compound	symmetry	theory	remark	result
ScN2Al	I4/mmm	ML-DFT-r2SCAN	-	formation energy from the elements -1.59 eV/atom
monoclinic HgCo2Zn2Ti4Ta2Hf	P2/m	ML-DFT-r2SCAN	-	electron-phonon resistivity at 300 K 91 μΩ·cm
Tc/a-Al2O3	-	ML-DFT-r2SCAN	a learned potential made the glass; this method failed a lab check	effective work function (EWF) 4.22 eV
(112)-oriented tetragonal Al4Mo2Mg surface	I4/mmm	an ML model of the study of adsorption in HSE06 (starting from r2SCAN's structures)	-	Cl adsorption energy (HSE06) -1.80 eV